Calculated results with some random noise added

alpha-quartz SiO2, Al substituting for Si immediately neighbouring interstitial Na | approximate HSE06 | +1/0 level, VBM-referenced: 0.73 eV
ferroelectric orthorhombic HfO2, O vacancy and the C-on-O substitution side by side | approximate HSE06 | position of the +2/0 level above the VBM: 2.93 eV